| Compound | Symmetry | Functional | Smallest principal plasma frequency [eV] |
|---|---|---|---|
| MgAl16Fe3Rh5 | Immm | ML-r²SCAN | 1.68 |